Nb3Os contact to InGaAs2(001); ML-r2SCAN with HSE06 band edges (remark: this method failed a lab check); Ec − EF at the interface -0.08 eV
Mo3Si on AlGaSb2(001); ML-r2SCAN with HSE06 band edges (remark: this method failed a lab check); Ec − EF at the interface 0.52 eV
PdSn4 contact to gallium nitride (10-10); ML-r2SCAN with HSE06 band edges (remark: this method failed a lab check); Ec − EF at the interface 1.06 eV
Ru2B3 contact to O-terminated diamond(110); ML-r2SCAN with HSE06 band edges (remark: this method failed a lab check); Ec − EF at the interface 3.39 eV
ZrIr3 contact to InGaAs2(001); ML-r2SCAN with HSE06 band edges (remark: this method failed a lab check); Ec − EF at the interface -0.06 eV
Hf2Cu contact to silicon(100), with Ge segregated at the interface; ML-r2SCAN with HSE06 band edges (remark: this method failed a lab check); Ec − EF at the interface 0.30 eV
La3Se4 contact to c-BN(110); ML-r2SCAN with HSE06 band edges (remark: this method failed a lab check); Ec − EF at the interface 1.98 eV
yttrium monosulfide contact to silicon(100); ML-r2SCAN with HSE06 band edges (remark: this method failed a lab check); Ec − EF at the interface 0.51 eV
TiCu2Al on Ga2AsP(110); ML-r2SCAN with HSE06 band edges (remark: this method failed a lab check); Ec − EF at the interface 0.88 eV
TaPd3 contact to F-terminated diamond(100); ML-r2SCAN with HSE06 band edges (remark: this method failed a lab check); Ec − EF at the interface 1.07 eV
WNi4 contact to β-Ga2O3(100); ML-r2SCAN with HSE06 band edges (remark: this method failed a lab check); Ec − EF at the interface 0.47 eV
Sb on F-terminated diamond(110); ML-r2SCAN with HSE06 band edges (remark: this method failed a lab check); Ec − EF at the interface 0.91 eV